# Surrogate-model predictions for real and hypothetical materials (not simulated directly)

ML-DFT (r2SCAN) gives Hf2Ni3Ag (#99) an unscreened plasma frequency of 4.00 eV.
ML-DFT (r2SCAN) predicts that La2Cu4PtSb3 (#115) has an unscreened plasma frequency of 3.17 eV.
ML-DFT (r2SCAN) gives Ti4SiC3 (#194) a plasma energy ħω_p (r2SCAN) of 3.87 eV.
ML-DFT (r2SCAN) gives La3Pt4Zn7 (C2/m) an unscreened plasma frequency of 3.49 eV.
ML-DFT (r2SCAN) predicts that Ta3Hf2Ga4 (P41212) has an unscreened plasma frequency of 2.29 eV.
ML-DFT (r2SCAN) gives NbNiIn (#35) an unscreened plasma frequency of 1.78 eV.
ML-DFT (r2SCAN) gives Zr2RuGe2 (#1) an unscreened plasma frequency of 1.99 eV.
ML-DFT (r2SCAN) gives Y3RuAu (#14) an unscreened plasma frequency of 1.82 eV.
ML-DFT (r2SCAN) gives Y3PdAl3Ge2 (#189) an unscreened plasma frequency of 3.10 eV.
ML-DFT (r2SCAN) predicts that Yb3AuIn3Ge2 (#189) has an unscreened plasma frequency of 2.26 eV.
ML-DFT (r2SCAN) gives TiW6Fe (#166) an unscreened plasma frequency of 4.14 eV.
ML-DFT (r2SCAN) predicts that MoCrNi2 (#123) has an unscreened plasma frequency of 4.74 eV.
ML-DFT (r2SCAN) predicts that DyBa2Sn2 (#139) has an unscreened plasma frequency of 2.01 eV.
ML-DFT (r2SCAN) predicts that Ti3Al4Ge2 (#5) has an unscreened plasma frequency of 3.38 eV.
ML-DFT (r2SCAN) gives Hf3Mn9InCu3Au4 (#160) an unscreened plasma frequency of 2.05 eV.
ML-DFT (r2SCAN) gives WCuSi2 (#8) an unscreened plasma frequency of 3.37 eV.
ML-DFT (r2SCAN) gives TiNi2Cd3 (#227) an unscreened plasma frequency of 2.86 eV.
ML-r2SCAN+rVV10 gives La6Ge2AgTe3 (#12) an unscreened plasma frequency of 1.78 eV.
ML-DFT (r2SCAN) gives HoRh6Sb4 (#187) an unscreened plasma frequency of 2.72 eV.
ML-DFT (r2SCAN) predicts that Ru8CrMn2 (#12) has an unscreened plasma frequency of 3.11 eV.
ML-DFT (r2SCAN) predicts that Pd2Be (Pnma) has an unscreened plasma frequency of 5.15 eV.
ML-DFT (r2SCAN) predicts that Ca4AlC2P (P-6m2) has an unscreened plasma frequency of 2.06 eV.
ML-r2SCAN, from the Fermi surface predicts that Mg3GaSn2 (#147) has a mean plasma frequency of 5.98 eV.
ML-DFT (r2SCAN) predicts that Ti4Al3Si (#139) has an unscreened plasma frequency of 3.64 eV.
ML-DFT (r2SCAN) gives Sr3Pd2Pt7 (R-3m) an unscreened plasma frequency of 3.27 eV.
ML-r2SCAN+U predicts that CePuInTeO4 (#51) has an unscreened plasma frequency of 1.22 eV.
ML-r2SCAN+rVV10 predicts that LiSnBi2Sb4As3 (#111) has an unscreened plasma frequency of 1.61 eV.
ML-DFT (r2SCAN) predicts that AgW3S4 (P-1) has an unscreened plasma frequency of 1.88 eV.
ML-DFT (r2SCAN) predicts that MnFe2Ir5 (#55) has an unscreened plasma frequency of 3.05 eV.
ML-DFT (r2SCAN) gives NiFe2Pd (#63) an unscreened plasma frequency of 5.92 eV.
ML-DFT (r2SCAN) predicts that Ta6W3Ru (#11) has an unscreened plasma frequency of 4.76 eV.
ML-r2SCAN, from the Fermi surface gives Zn3Ni8Pt6Au4 (#164) a mean plasma frequency of 4.70 eV.